Estimates, from a fitted model

compound | ML-estimated band gap [electronvolts]
InHg4P4.25Br1.75, 1.59
K3Sr2B9Se17, 2.60
Hg12SbBrCl2O5.3S0.7, 1.89
FeAg0.56Cs0.44O2, 2.05
Ce0.92La0.08S2, 1.83
CaGeO6W, 3.81
Sr5Cu3I12Br4, 3.34
KNdGe2S6, 2.77
HfZnO3, 5.14
Ca5Ta4O15, 4.47
H0.04Ag0.96InO2, 2.49
Na2Ge3S6, 2.74
EuP0.7As0.3O4, 3.29
Al0.06Ga0.94P, 2.27
Na4Ca0.97Sr0.03P6O18, 7.24
Na6As4Pb2.7Ba0.3S16 (R3m), 2.11
BaIn2GeS6 (R3), 2.90
La0.5Bi0.55Mn0.45Fe0.5O3.09 (Pnma), 1.38
CuIn0.33Al0.67S2, 2.52
Fe3AgHAsO7, 2.03
BaLaBSe4, 2.57
Cs0.35K0.65Ag2PS4 (I-42m), 2.96
AgBi0.9V0.1P2Se6, 1.29
Cl3CsMo, 2.29